formula	theory	remark	interfacial work of separation [J m⁻²]
Sb(0001) on C-ended MoC(0001) (tungsten carbide structure)	ML-r2SCAN+rVV10	this method failed a lab check	1.80
Ir(111)/Mo-terminated SrMoO$_3$(001) stack	ML-r2SCAN+rVV10	this method failed a lab check	2.71
Os(0001) on Pt2Si(112) (ThH2 structure)	ML-r2SCAN+rVV10	this method failed a lab check	4.04
CoAl(110) on HfSiO4(100) (zircon structure)	ML-r2SCAN+rVV10	this method failed a lab check	0.99
Ga(010) on Ta-ended Ta2N(0001) (ε-Fe2N structure)	ML-r2SCAN+rVV10	this method failed a lab check	3.89
Na(110)/MgGa$_2$O$_4$(001) stack	ML-r2SCAN+rVV10	this method failed a lab check	0.62
Bi(0001)/MoB(110) stack	ML-r2SCAN+rVV10	this method failed a lab check	1.15
AgMg(110)/Mo$_2$N(100) stack	ML-r2SCAN+rVV10	this method failed a lab check	2.29
Re(0001)/Re-terminated ReB$_2$(0001) stack	ML-r2SCAN+rVV10	this method failed a lab check	5.80
Pd(001)/rock salt-type TaN(001) stack	ML-r2SCAN+rVV10	this method failed a lab check	3.72
Fe(110)/TaN-terminated Ta$_2$N(11$\bar{2}$1) stack	ML-r2SCAN+rVV10	this method failed a lab check	4.28
RuAl(110)/PbF$_2$(110) stack	ML-r2SCAN+rVV10	this method failed a lab check	0.78